| Crystal | Symmetry | Case | Functional | Remark | Result |
|---|---|---|---|---|---|
| β-Al1.25In0.5Ga0.25O3/β-Al0.25In0.25Ga1.5O3 interface, pseudomorphic on β-Al0.75Ga1.25O3(−201) | - | - | an ML model of a dielectric-dependent hybrid + SOC | this method failed a lab check | valence band step from the second layer to the first layer 0.00 eV |
| hafnium silicon zinc oxynitride glass (Si/(Hf+Si+Zn) = 0.34, Zn/(Hf+Si+Zn) = 0.29, N/(N+O) = 0.72) | - | - | ML-r2SCAN+rVV10 | a learned potential made the glass | formation energy per atom -1.65 eV per atom |
| Zr2Cu/InGaP2(001) metal-semiconductor junction | - | - | ML-DFT-r2SCAN | - | interfacial energy -1.47 J/m^2 |
| Ge0.52Sb0.2Te0.28 glass | - | - | ML-r2SCAN with HSE06's shift | a learned potential made the glass; this method failed a lab check | estimated band gap energy by the Tauc method 0.29 eV |
| H2MnP2O7 | P-1 | (001) surface, from the bulk band edges | ML-DFT-HSE06 | - | ionization potential 7.57 eV |
| Tl4Zn3PF13 | P-1 | - | ML-r2SCAN+rVV10 | - | incompressibility 43.0 GPa |
| amorphous Al86Sc12Y2 oxide | - | - | ML-r2SCAN with HSE06's shift | a learned potential made the glass; this method failed a lab check | estimated band gap energy by the Tauc method 5.95 eV |
| Ga0.11C0.56N0.05H0.28 glass (ρ = 2.662 g/cm³) | - | - | ML-r2SCAN+rVV10 | a learned potential made the glass | Young's modulus 326 GPa |
| potassium tantalate/BaSn0.25Hf0.75O3 interface, pseudomorphic on KTaO3(001) | - | - | an ML model of a dielectric-dependent hybrid + SOC | this method failed a lab check | valence band step from the second layer to the first layer 0.14 eV |
| largely disordered RuY on amorphous HfO2 | - | - | ML-DFT-r2SCAN | a learned potential made the glass | unrelaxed W_sep 4.09 J/m^2 |
| PbTiO3/K0.5Ag0.5TaO3 on LSAT(001) | - | - | an ML model of a dielectric-dependent hybrid + SOC | this method failed a lab check | conduction band step from the first layer to the second layer 0.21 eV |
| Fe3Hf on amorphous SiO2 | - | - | ML-DFT-r2SCAN | a learned potential made the glass | unrelaxed W_sep 2.32 J/m^2 |
| molybdenum | Im-3m | scandium dissolved at low concentration | ML-DFT-r2SCAN | - | solution energy relative to the elemental solute -0.13 eV |
| Ba2Ca4Cr3Se12 | P-1 | - | ML-r2SCAN+rVV10 | without LO-TO splitting | highest Γ-point phonon frequency 321 cm⁻¹ |
| Fe23Yb6 | Fm-3m | - | ML-DFT-r2SCAN | - | intraband plasma frequency 2.44 eV |
| amorphous Zn51Y29As20 oxide | - | - | ML-r2SCAN+rVV10 | a learned potential made the glass | volumetric mass density 5.25 g/cc |
| Ni3Rb2Se4 | P63/mmc | - | ML-r2SCAN+rVV10 | without LO-TO splitting | highest Γ-point phonon frequency 285 cm⁻¹ |
| (2-1-12)-oriented C7Pt2 surface | P-31m | - | ML-DFT-r2SCAN | - | surface energy σ 1.38 J/m^2 |
| (11-2)-oriented CuMo2Na3O8 surface | Cm | - | ML-r2SCAN+rVV10 | - | ionization potential 4.78 eV |
| nickel(111) contact to MoSi2N4 monolayer | - | - | ML-r2SCAN+rVV10 with HSE06 band edges | this method failed a lab check | barrier height Φ_Bn 0.23 eV |
| CuGaS | Pnma | - | ML-r2SCAN+rVV10 | - | G-modulus 30.2 GPa |
| AlCuSi2Y4 | I4/mcm | - | ML-DFT-PBEsol | - | heat of formation -0.58 eV per atom |
| La2O6ZnZr | P21/m | V_O | ML-DD-RSH-CAM | further charges may be stable | (0/−1) thermodynamic transition level above the valence band edge 5.25 eV |
| Al2FeMn | I-4m2 | - | ML-DFT-r2SCAN | - | intraband plasma frequency 3.99 eV |
| potassium niobate/Sr0.5Ba0.5TiO3 interface, pseudomorphic on BaSnO3(001) | - | - | an ML model of a dielectric-dependent hybrid + SOC | this method failed a lab check | conduction band step from the first layer to the second layer 0.42 eV |
| (0001)-oriented C4Ga3Nb2Ti4 surface | P-6m2 | - | ML-DFT-r2SCAN | - | surface energy σ 1.32 J/m^2 |
| amorphous Si40Al32La24Sr4 oxide | - | - | ML-DFT-r2SCAN | a learned potential made the glass | estimated bandgap energy with band tails included 4.38 eV |
| rhombohedral KLaO2(10-14)/tetragonal Ba2ZrO4(001) interface | - | - | ML-r2SCAN+rVV10 | this method failed a lab check | work of interfacial separation 0.97 J/m^2 |
| Bi2LaS4 | Cmcm | - | ML-DFT-r2SCAN | - | heat of formation -1.06 eV per atom |
| cubic lead selenide (100) deposited on hexagonal zinc oxide (10-10) | - | - | ML-r2SCAN+rVV10 with HSE06 band edges | - | valence band step from the substrate to the film 2.08 eV |
| Zr2Ga/silicon(001) metal-semiconductor junction | - | - | ML-r2SCAN with HSE06 band edges | this method failed a lab check | barrier height Φ_Bn 0.24 eV |
| (001)-oriented As3Ca3In surface | Cmce | from the bulk band edges | ML-r2SCAN+rVV10 | - | ionization potential 3.63 eV |